Estimates, from a fitted model

# ML-estimated forbidden gap [eV]; ML-estimated heat conductivity [W/(cm K)]; ML-estimated bulk modulus K [GPa]; ML-estimated volume per atom [Å³ per atom]
HgN3Cl3O4: 3.01, 0.010, 11.5, 18.84
CsNa2SbS3: 2.71, 0.0067, 18.3, 28.6
Nd₀.₈Tb₀.₂TiTaO₆: 3.59, 0.019, 147, 12.69
Cd₀.₁Zn₀.₉S: 3.39, 0.066, 75, 20.3
SrPr₂Si₃As₆O₂₅: 5.12, 0.029, 89, 13.06
SnO₁.₇Se₀.₃: 2.47, 0.12, 124, 14.14
PdAu₂O₃F₂: 1.31, 0.056, 77, 13.49
Fe2AsBrO4 (P21/m): 2.77, 0.027, 64, 14.94
BeGeP₂: 1.83, 0.56, 93, 17.40
K₀.₉Li₀.₁DyP₄O₁₂: 7.61, 0.019, 51, 13.41
SmSbO₄ (C2/c, monoclinic): 4.17, 0.047, 158, 13.11
LiNb0.9N0.1O3: 3.55, 0.026, 114, 10.71
Sm₃AlNiS₇: 1.77, 0.012, 69, 20.8
Cr2TiO8: 1.82, 0.032, 44.0, 13.87
Na2Cd3S8Ge2: 2.87, 0.012, 32.7, 24.1
Ho₂O₂.₈₈S₀.₁₂: 5.07, 0.055, 149, 14.95
Cs2Al6Ge3Te14: 1.49, 0.0075, 18.0, 34.1
CsPbBr1.35Cl1.65: 2.65, 0.0037, 18.2, 36.6
K₃Y₄CoAsO₇: 1.91, 0.021, 83, 17.10
Cu₂.₀₅Ge₀.₉₅₀₆Si₀.₀₂₉₄Sn₀.₉₉Se₄: 1.22, 0.015, 48.5, 23.4
CsNdSe₂: 2.95, 0.016, 36.4, 34.0
GdLuS₃: 2.30, 0.013, 79, 22.3
Cs₆Ba₃Sb₄: 1.40, 0.0053, 15.5, 46.3
KSmSe2: 2.95, 0.025, 37.8, 29.9
Cu₀.₅Ge₀.₉₄Si₀.₀₆Pb₁.₇₅S₄: 1.59, 0.0058, 39.1, 23.5
Zn₅In₂Te₈: 1.72, 0.029, 37.3, 30.2
HgCu₂SiTe₄ (Pmn2₁, orthorhombic): 0.89, 0.012, 53, 27.3
Na₂Ca₀.₈₅Co₀.₁₅P₄O₁₂: 4.97, 0.020, 52, 12.51
SiBi12O19.9Ge0.1: 3.28, 0.011, 70, 15.55
Cu₁.₇₂Zn₁.₁₆Al₀.₀₉₉Sn₀.₈₉₁Se₄ (I4̄, tetragonal): 1.08, 0.028, 58, 23.0
In0.06Ga1.94HgSe4: 1.93, 0.012, 40.0, 25.3
Li0.06Cu0.94O: 1.47, 0.053, 136, 10.31